Surrogate-model predictions

the RuAl(110)/ζ-Fe2N-type V2C(110) interface was studied in ML-r2SCAN+rVV10 (remark: this method has passed no lab check, and failed one on pairs that react), where its work of separation equals 4.38 J/m2.
Pnma Nb2C(201) on R-3m KDyS2(10-14) was studied in ML-r2SCAN+rVV10 (remark: this method failed a lab check: work of separation), where its work of separation equals 1.54 J/m2.
Bi2Ru2O7(111) on top of Mg2Sn(111) was studied in ML-r2SCAN+rVV10 (remark: this method failed a lab check: work of separation), where its work of separation equals 1.84 J/m2.
Ag(100) on top of PbI2(0001) was studied in ML-r2SCAN+rVV10 (remark: this method failed a lab check: work of separation), where its work of separation equals 0.4 J/m2.
LaCuO3(10-14) on top of HfMo2(100) was studied in ML-r2SCAN+rVV10, where its work of separation equals 5.01 J/m2.
the Na(110)/TiO2(110) (rutile type) interface was studied in ML-r2SCAN+rVV10 (remark: this method failed a lab check: a work of adhesion's change between two substrates), where its work of separation equals 1.61 J/m2.
Within ML-r2SCAN+rVV10, HfSiS(001) on top of MnSb(10-10) is found to have a work of separation of 0.32 J/m2.
Cr2AlC(10-10) on top of Ge(110) was studied in ML-r2SCAN+rVV10 (remark: this method failed a lab check: work of separation), where its work of separation equals 1.75 J/m2.